Estimates for ideal, clean interfaces

compound & functional & remark & result \\
\hline
cubic Ba3SnO (110)/hexagonal MoTe2 (0001) interface & ML-r2SCAN+rVV10 & this method failed a lab check: work of separation & ideal work of separation (W_sep) 0.56 J/m² \\
trigonal Ge2Sb2Te5 (0001)/cubic ZnS (111)A interface & ML-r2SCAN+rVV10 & - & ideal work of separation (W_sep) 0.27 J/m² \\
cubic NbC (100)/rutile IrO2 (110) interface & ML-r2SCAN+rVV10 & - & ideal work of separation (W_sep) 2.52 J/m² \\
cubic CoAl (111)/hexagonal ScTe (10-10) interface & ML-r2SCAN+rVV10 & - & ideal work of separation (W_sep) 2.31 J/m² \\
rhombohedral HgIn (11-20)/monoclinic AlNbO4 (001) interface & ML-r2SCAN+rVV10 & this method failed a lab check: work of separation & ideal work of separation (W_sep) 0.4 J/m² \\
cubic CoAl (110)/hexagonal CdSe (11-20) interface & ML-r2SCAN+rVV10 & this method failed a lab check: work of separation & ideal work of separation (W_sep) 1.32 J/m² \\
Zn (0001)/LaAlO3 (10−10) interface & ML-r2SCAN+rVV10 & this method failed a lab check: a work of adhesion's change between two substrates & separation work 0.67 J/m² \\
cubic Yb (110)/chalcopyrite CuAlTe2 (110) interface & ML-r2SCAN+rVV10 & this method failed a lab check: work of separation & ideal work of separation (W_sep) 1.59 J/m² \\
rock-salt LiF (100)/chalcopyrite AgInTe2 (001) interface & ML-r2SCAN+rVV10 & - & ideal work of separation (W_sep) 0.15 J/m² \\
body-centered tetragonal In (101)/hexagonal Re (0001) interface & ML-r2SCAN+rVV10 & - & ideal work of separation (W_sep) 2.88 J/m² \\
orthorhombic InGaN2 (010) [wurtzite (10-10)]/trigonal ZrS2 (0001) interface & ML-r2SCAN+rVV10 & - & ideal work of separation (W_sep) 0.59 J/m² \\
trigonal TiSe2 (0001)/orthorhombic TlF3 (010) interface & ML-r2SCAN+rVV10 & this method failed a lab check: work of separation & ideal work of separation (W_sep) 0.42 J/m² \\
tetragonal CuBSe2 (101)/rhombohedral RbTbSe2 (10-14) interface & ML-r2SCAN+rVV10 & - & ideal work of separation (W_sep) 0.65 J/m² \\
Pm-3m MgAg(111) on P-3m1 Co2AlSi2(0001) & ML-r2SCAN+rVV10 & - & ideal work of separation (W_sep) 2.2 J/m² \\
trigonal CaZn2As2 (0001)/orthorhombic V2MoO8 (010) interface & ML-r2SCAN+rVV10 & - & ideal work of separation (W_sep) 1.07 J/m² \\
Fm-3m Ag(111) on P4/nmm Ta2Se(001) & ML-r2SCAN+rVV10 & - & ideal work of separation (W_sep) 0.81 J/m² \\
γ′-Cu3Al (001)/trigonal Ta2C (10-10) interface & ML-r2SCAN+rVV10 & - & ideal work of separation (W_sep) 4.2 J/m² \\
R-3c LaAlO3(01-12) on P21/m HfSe3(001) & ML-r2SCAN+rVV10 & - & ideal work of separation (W_sep) 0.37 J/m² \\
4H SiC (0001)B/tetragonal Sr2ZnN2 (110) interface & ML-r2SCAN+rVV10 & - & ideal work of separation (W_sep) 1.87 J/m² \\
anti-Ruddlesden-Popper Ca4P2O (001)/wurtz-stannite Cu2ZnSiS4 (110) interface & ML-r2SCAN+rVV10 & - & ideal work of separation (W_sep) 0.79 J/m² \\
orthorhombic Ag3PS4 (100)/monoclinic V2O5 (001) interface & ML-r2SCAN+rVV10 & - & ideal work of separation (W_sep) 0.4 J/m² \\
P63/mmc Be(0001) on Pnma ZrPtGe(101) & ML-r2SCAN+rVV10 & - & ideal work of separation (W_sep) 3.19 J/m² \\
monoclinic Pt3Si (10-1)/orthorhombic CaAg (001) interface & ML-r2SCAN+rVV10 & - & ideal work of separation (W_sep) 2.66 J/m² \\
tetragonal YSi2 (103)/emplectite BiCuS2 (001) interface & ML-r2SCAN+rVV10 & this method failed a lab check: work of separation & ideal work of separation (W_sep) 1.02 J/m² \\